Estimates from a network trained on simulations for known or invented materials (not first-principles results):

## BiTi₂AlO₆ [Pbcm]
ML-r2SCAN+U+rVV10 results
estimated electronic band gap: 0.62 eV

## LaMo₆Se₆S₂(10-11) surface [R-3]
ML-r²SCAN results
workfunction: 4.57 eV

## LiBe₂GaTe₄(103) surface [I-4]
ML-r2SCAN+rVV10 results
surface energy σ: 0.59 J/m²

## Cu(100) contact to 1L PdS₂
ML-r2SCAN+rVV10 with HSE06 band edges results
remark: this method failed a lab check
ΦBn: 0.58 eV

## HfPt5P [P4/mmm], (001) surface
ML-r²SCAN results
workfunction: 5.53 eV

## a-Ge₉As₈Si₄₅Se₃₈
ML-r2SCAN+D3 results
remark: a learned potential made the glass
ΔE_form: -0.20 eV atom⁻¹

## Au [Fm-3m], dilute Zn solute
ML-r²SCAN results
ΔH_sol (elemental solute reference): -0.53 eV

## amorphous 53.6HfO₂-19.7SiO₂-9.3Al₂O₃-17.5ZrO₂ (mol%)
ML-r²SCAN results
remark: a learned potential made the glass
zero-frequency dielectric constant: 14.5

## Ba₃Fe₂Cu₂O₇(010) surface [Pmmm], from the bulk band edges
ML-HSE06 results
E_vac − E_VBM: 4.23 eV

## Tl2NH2 [P-3m1]
ML-r²SCAN results
plasma energy ħω_p (r2SCAN): 3.55 eV

## amorphous Si21Ag38Ge13Te28
ML-r2SCAN+rVV10 results
remark: a learned potential made the glass
Young's modulus: 44.1 GPa

## HfV₃HgTe₃ [P4/mmm]
ML-r2SCAN+rVV10 results
bulk modulus B0: 39.6 GPa